crystal & symmetry & case & theory & remark & result \\
\hline
a-Al₂O₃–crystalline TcW interface & - & - & ML-r2SCAN meta-GGA & a learned potential made the glass; this method failed a lab check & effective work function (EWF) 4.43 eV \\
Pr₃ONSe₂ & C2/m & oxygen vacancy & ML-HSE06 hybrid DFT & further charges may be stable; 4f levels left out & donor level (1+/0) above E_v 2.47 eV \\
glassy zirconium silicon oxynitride (Zr₀.₆₅Si₀.₃₅O₀.₈N₀.₈) & - & - & ML-r2SCAN+rVV10 & a learned potential made the glass & formation energy E_f -2.39 eV per atom \\
Lu₂BAl & Cmcm & - & ML-DFT (PBEsol) & - & room-temperature resistivity 49 μΩ cm \\